# Predictions of a model fitted to DFT for materials that may not exist (not simulated directly)

We ran ML-r2SCAN with HSE06 band edges on Ti2AlN on GaN(10-10) (remark: this method failed a lab check) and found that its n-type barrier height is 0.62 eV.
We ran ML-r2SCAN with HSE06 band edges on the interface between V3Ir and Si(110), with interfacial Se (remark: this method failed a lab check) and found that its n-type barrier height is 0.44 eV.
When the interface between V2C and BAs(001) is calculated with ML-r2SCAN with HSE06 band edges (remark: this method failed a lab check), the n-type barrier height is 1.15 eV.
We ran ML-r2SCAN with HSE06 band edges on the interface between ErGa2 and ZnO(10-10) (remark: this method failed a lab check; 4f levels left out) and found that its n-type barrier height is -0.42 eV.
We ran ML-r2SCAN with HSE06 band edges on Ni2Ga3 on 6H-SiC(000-1) (remark: this method failed a lab check) and found that its n-type barrier height is 1.29 eV.
When RhTe on Si(111), with segregated S is calculated with ML-r2SCAN with HSE06 band edges (remark: this method failed a lab check), the n-type barrier height is 0.43 eV.
When the interface between Re3B and ZnO(000-1) is calculated with ML-r2SCAN with HSE06 band edges (remark: this method failed a lab check), the n-type barrier height is -0.02 eV.
We ran ML-r2SCAN with HSE06 band edges on the interface between Nb5Si3 and GaAs(110) (remark: this method failed a lab check) and found that its n-type barrier height is 0.51 eV.